Surrogate-model predictions

Q: What does ML-estimated HSE06 give for the Ge_Al-Ni_i pair in θ-Al2O3 (remark: shallow levels aren't counted)?
A: The ε(+2/+1) above the valence band maximum is 2.73 eV.

Task: estimate the ML-HSE06 result for the N monovacancy paired with a single O interstitial at nearest-neighbour distance in β-Si3N4 (remark: shallow levels aren't counted).
Answer: transition level above valence band (+1/-1) 1.88 eV

Q: What does ML-predicted HSE06 give for Lu on Y's site next to interstitial O in C-type Y2O3 (remark: shallow levels aren't counted)?
A: The transition level above valence band (+2/+1) is 0.58 eV.

Task: estimate the estimated HSE06 result for Co on the C sublattice next to In on the C sublattice in 4H-SiC (P63mc) (remark: shallow levels aren't counted).
Answer: thermodynamic -1/-2 level above the valence band 2.46 eV

Task: estimate the ML-HSE06 result for the 1NN complex of an extra Co atom between lattice sites with the Ni interstitial in monoclinic ZrO2 (remark: shallow levels aren't counted).
Answer: transition level above valence band (-1/-2) 5.13 eV

Q: What does ML-HSE06 give for the first-neighbour pair formed by a single Sr atom replacing Si and Si occupying one Hf site in HfSiO4 (I41/amd) (remark: shallow levels aren't counted)?
A: The thermodynamic -1/-2 level above the valence band is 2.52 eV.

Task: estimate the surrogate HSE06 result for the first-neighbour pair formed by an interstitial K atom and O on the F sublattice in CaF2 (Fm-3m) (remark: shallow levels aren't counted).
Answer: transition level for +2/+1 relative to the VBM 1.69 eV

Task: estimate the ML-predicted HSE06 result for a Li_i interstitial beside W in place of one La atom in hexagonal La2O3 (P-3m1) (remark: shallow levels aren't counted).
Answer: (+3/+2) level measured from the valence band maximum 2.87 eV

Q: What does ML-HSE06 give for the complex formed by a vanadium interstitial defect and substitutional Zn in Si (remark: shallow levels aren't counted)?
A: The charge-state transition level (+/0) referenced to the VBM is 0.44 eV.

Q: What does ML-estimated HSE06 give for Fe on Al's site next to Zn on Al's site in wurtzite AlN (remark: shallow levels aren't counted)?
A: The energy of the -1/-2 transition above the valence band top is 3.99 eV.

Q: What does surrogate HSE06 give for the Cl_N substitutional defect immediately neighbouring one Co atom in an interstitial position in bulk hexagonal BN (remark: shallow levels aren't counted)?
A: The energy of the +3/+1 transition above the valence band top is 1.93 eV.

Q: What does ML-HSE06 give for the nearest-neighbour configuration of one La atom in place of a host Sr atom and the W-on-Sr substitution in tetragonal SrTiO3 (remark: shallow levels aren't counted)?
A: The E(+2/+1) − E_VBM is 3.24 eV.

Q: What does ML-HSE06 give for the nearest-neighbour configuration of an extra H atom between lattice sites and interstitial C in monoclinic HfO2 (P21/c) (remark: shallow levels aren't counted)?
A: The +5/+3 thermodynamic level (from VBM) is 2.35 eV.

Q: What does surrogate HSE06 give for the Li_Ga substitutional defect immediately neighbouring an interstitial Mn atom in hexagonal GaN (remark: shallow levels aren't counted)?
A: The ε(0/-1) − E_V is 2.77 eV.

Q: What does ML-HSE06 give for a nearest-neighbor pair of interstitial iron and arsenic replacing an oxygen atom in ceria (CeO2) (Fm-3m) (remark: shallow levels aren't counted)?
A: The location of ε(+3/+2) above the valence band edge is 1.74 eV.

Task: estimate the ML-HSE06 result for a complex of La at a Zr site and Lu on the Si site in zircon-type ZrSiO4 (remark: shallow levels aren't counted).
Answer: energy of the +2/+1 transition above the valence band top 0.1 eV